Estimates, from a fitted model

For each compound: ML-estimated second-order elastic constant C33 [GPa]; ML-estimated thermal conductivity k [W/(m K)]; ML-estimated mean atomic volume [Å³]; ML-estimated highest phonon frequency ω_max [cm⁻¹]; ML-estimated formation enthalpy [eV per atom]
Mo5GeP2 = 383, 13.6, 14.44, 441, -0.41
Mg0.99Ni0.01CO3 = 153, 8.2, 9.21, 1484, -2.30
NiGeF6 = 110, 4.72, 11.79, 654, -2.53
HgH = 33.9, 9.6, 16.08, 1036, 0.18
SrPd3 = 156, 45.8, 18.41, 202, -0.47
RbAs3 = 27.3, 1.17, 32.9, 320, -0.28
SrCa2Sc2B2O9 = 182, 2.87, 12.17, 1305, -3.42
Cs3Rb2Mg3H11 = 30.8, 1.57, 19.61, 1192, -0.35
Zr2Re = 230, 18.9, 20.0, 227, -0.27
Re2N0.2Ni0.8 = 597, 20.0, 13.09, 368, -0.08
Mg1.97Ti0.7Nd0.3 = 91, 17.7, 22.4, 280, -0.06
SrMg(CO3)2 = 98, 3.14, 11.31, 1472, -2.43
Sn0.15B0.85 = 331, 43.0, 10.17, 1168, 0.09
Mg0.99Cu0.01O2H2 = 49.9, 15.1, 8.20, 4112, -1.91
GaAsS4 = 43.0, 2.74, 23.6, 439, -0.42
Y2IrAl4Ge2 (I4/mmm) = 174, 16.9, 19.01, 365, -0.83
MgSn(AlO3)2 = 341, 8.2, 9.84, 774, -2.94
HoNi2CO2 = 284, 13.5, 11.33, 1037, -1.54
Ni0.05Zn0.95F2 = 184, 5.6, 11.48, 523, -2.62